Nb2Cr3Al in P63/mmc, (11-20) surface / an ML model of the study of adsorption in HSE06 (starting from r2SCAN's structures) / adsorption energy E_ads of O at the HSE06 level: -2.5 eV
Ta2VIr in #225, (110) surface / ML-RPBE / energy of chlorine adsorption with the revised Perdew–Burke–Ernzerhof (RPBE) functional: -2.1 eV
Pd2AuCd in #123, (113) surface / ML-BEEF-vdW, on RPBE's structures / energy of adsorption E_ad of hydrogen at the BEEF-vdW level: -0.2 eV
GeAsS in #71, (011) surface / ML-r2SCAN / meta-GGA (r2SCAN) adsorption energy for *F: 0.0 eV
La2AgGa in R3m, (0001) surface / an ML model of the study of adsorption in HSE06+D4 (starting from r2SCAN's structures) / E_ads(H) from HSE06+D4: -0.8 eV
Chevrel phase InMo6S8, (01-12) surface / ML-RPBE / RPBE-calculated adsorption energy E_ads for CO: -1.0 eV
Ta2Pt2C in #164, (10-18) surface / ML-RPBE / RPBE-calculated adsorption energy E_ads for CH3: 0.2 eV
Sn5PSe4 in #139, (001) surface / ML-RPBE / energy of chlorine adsorption with the revised Perdew–Burke–Ernzerhof (RPBE) functional: -0.1 eV